A fitted model's guesses for materials that may not exist (not simulated directly):

formula	theory	remark	electron injection barrier [eV]
VN(100)–WS$_{2}$ monolayer interface	ML-r²SCAN+rVV10 with HSE06 band edges	this method failed a lab check	0.3
MoSi$_{2}$(110)–h-BN monolayer interface	ML-r²SCAN+rVV10 with HSE06 band edges	this method failed a lab check	2.6
monolayer h-BN on NbN(100)	ML-r²SCAN+rVV10 with HSE06 band edges	this method failed a lab check	1.3
As(01$\bar{1}$2)–BiOBr monolayer interface	ML-r²SCAN+rVV10 with HSE06 band edges	this method failed a lab check	-0.2